Estimates for ideal, clean interfaces

[surrogate r2SCAN+rVV10] ThP (100) on PtSi (011): work of separation = 1.83 J/m²
[surrogate r2SCAN+rVV10] TaB₂ (0001) on CuBr (111)A (remark: this method failed a lab check: work of separation): work of separation = 1.58 J/m²
[surrogate r2SCAN+rVV10] CrN (100) on OsP₂ (101): work of separation = 1.88 J/m²
[surrogate r2SCAN+rVV10] P63/mmc Mg(0001) on Fm-3m Ca(110): work of separation = 1.08 J/m²
[surrogate r2SCAN+rVV10] NiS (02-21) on Nb₂Se (001): work of separation = 1.28 J/m²
[surrogate r2SCAN+rVV10] R-3m Bi4Se3(0001) on R-3m Sr2NBr(10-11) (remark: this method failed a lab check: work of separation): work of separation = 0.46 J/m²
[surrogate r2SCAN+rVV10] CoSn₂ (110) on ScRh₃ (100): work of separation = 3.45 J/m²
[surrogate r2SCAN+rVV10] Cu₂CdSnTe₄ (101) on ZrS₂ (0001): work of separation = 0.25 J/m²
[surrogate r2SCAN+rVV10] Zr (0001) on LaCd (111): work of separation = 2.26 J/m²
[surrogate r2SCAN+rVV10] Pm-3m FeRh(110) on Pmmn Cu3Al(021): work of separation = 3.46 J/m²
[surrogate r2SCAN+rVV10] Pm-3m TbMg(100) on Pm-3n Nb3Pt(100): work of separation = 3.45 J/m²
[surrogate r2SCAN+rVV10] Sc₃InN (100) on Bi₃Se₄ (0001): work of separation = 2.68 J/m²
[surrogate r2SCAN+rVV10] Fd-3m LiGa(111) on Fm-3m Ir2P(110): work of separation = 2.59 J/m²
[surrogate r2SCAN+rVV10] BiO₂ (100) on TiS₃ (001): work of separation = 0.24 J/m²
[surrogate r2SCAN+rVV10] Pm-3m SmRh(100) on I4/mcm Ta5Si3(110): work of separation = 5.01 J/m²
[surrogate r2SCAN+rVV10] Pbcn Mo2C(101) on P63/mmc Lu(0001): work of separation = 4.27 J/m²
[surrogate r2SCAN+rVV10] C2/m TaAs2(10-1) on R-3m CdCl2(0001) (remark: this method failed a lab check: work of separation): work of separation = 0.2 J/m²
[surrogate r2SCAN+rVV10] Fm-3m Co2MnSi(110) on Cmcm Hf3AlN(001): work of separation = 3.63 J/m²
[surrogate r2SCAN+rVV10] P4/nmm LaOBr(001) on Pnma CaZrO3(010): work of separation = 0.5 J/m²
[surrogate r2SCAN+rVV10] Fm-3m VN(100) on Pm-3m TiIr3(100): work of separation = 3.19 J/m²
[surrogate r2SCAN+rVV10] P63/mmc Re(0001) on I4122 CdAs2(110) (remark: this method failed a lab check: work of separation): work of separation = 2.51 J/m²
[surrogate r2SCAN+rVV10] Nb₅N₆ (0001) on Al₄CO₄ (110) (remark: this method failed a lab check: work of separation): work of separation = 2.03 J/m²
[surrogate r2SCAN+rVV10] NiSb₂ (110) on Zr₅Ge₃ (10-10): work of separation = 3.06 J/m²
[surrogate r2SCAN+rVV10] SrCO₃ (001) on CsAgO (101): work of separation = 0.59 J/m²
[surrogate r2SCAN+rVV10] Sb (0001) on Li₃N (11-20) (remark: this method failed a lab check: work of separation): work of separation = 0.82 J/m²
[surrogate r2SCAN+rVV10] Ag₂SiS₃ (001) on YNiBi (100): work of separation = 1.64 J/m²
[surrogate r2SCAN+rVV10] I-4 ZnIn2Se4(001) on Pnnm FeP2(101): work of separation = 1.17 J/m²
[surrogate r2SCAN+rVV10] Fm-3m NbN(100) on Cmcm V2B3(010): work of separation = 5.9 J/m²
[surrogate r2SCAN+rVV10] Zr₂InN (0001) on Nb₂O₅ (100) (remark: this method failed a lab check: work of separation): work of separation = 4.35 J/m²
[surrogate r2SCAN+rVV10] P-3m1 Tm2O2S(01-11) on Pnma TlF3(010): work of separation = 1.32 J/m²
[surrogate r2SCAN+rVV10] Pd₃S (110) on ScPtSb (100) (remark: this method failed a lab check: work of separation): work of separation = 2.6 J/m²
[surrogate r2SCAN+rVV10] LiI (110) on HfSe₃ (10-1): work of separation = 0.29 J/m²